crystal	symmetry	method	incompressibility [GPa]
Ba12SrCa3	P4/mmm	ML-r2SCAN meta-GGA	10